Machine-learning estimates for materials that may not exist (not simulated directly):

compound; space group; functional; surface energy γ [J/m2]
(11-1)-oriented YCuSi2 surface; P21/m, No. 11; ML-r²SCAN; 1.1
(122)-oriented AgScGeS3 surface; Pmm2, No. 25; ML-r²SCAN; 0.4